Estimated by a model fitted to DFT

monoclinic ZrO2, interstitial Zr atom paired with Sn substituting for Zr at nearest-neighbour distance by surrogate HSE06 → binding energy (positive if they attract) (Sn_Zr(-2) + Zr_i(+1) → Sn_Zr–Zr_i(-1)) 1.38 eV
α-quartz GeO2 [P3121], nearest-neighbour pair of In occupying one Ge site and Be occupying one Ge site by estimated HSE06 → binding energy (Fermi level at mid-gap) 0.46 eV